Output of a DFT surrogate for materials that may not exist (not first-principles results)

crystal  symmetry  theory  r2SCAN gap without the coupling [eV]
yttrium molybdenum oxide Y₂MoO₆  Aea2  ML-r2SCAN  2.9
Zr2TiO6  C2/c  ML-r2SCAN  3.6
SnPO₅H  P-1  ML-r2SCAN  4.1
C₁₀H₂₄Br₂HgP₂  C2/c  ML-r2SCAN  3.5
cesium magnesium bromide CsMgBr₃  Pm-3m  ML-r2SCAN  3.9
Na₂S₂O₅  P2₁/m  ML-r2SCAN  4.0
Sr₃SiO₅  P6₃mc  ML-r2SCAN  3.3
NaSb₃O₄Br₂  Cm  ML-r2SCAN  2.4
scandium gallium aluminum oxide ScGaAl₂O₆  P2₁/m  ML-r2SCAN  4.8
cesium rubidium gold chloride CsRbAuCl  R3m  ML-r2SCAN  3.1
sodium strontium bismuth oxide NaSrBiO₃  P2₁/c  ML-r2SCAN  3.0
magnesium tin bromide MgSn₂Br₆  C2/m  ML-r2SCAN  2.9
RbCeO₅Sb  C2/c  ML-r2SCAN  2.2
barium magnesium hydride Ba₂MgH₆  Fm-3m  ML-r2SCAN  3.1
Mg₃SeO₂  Cc  ML-r2SCAN  3.0
NaRb₂BF₆  P-1  ML-r2SCAN  7.9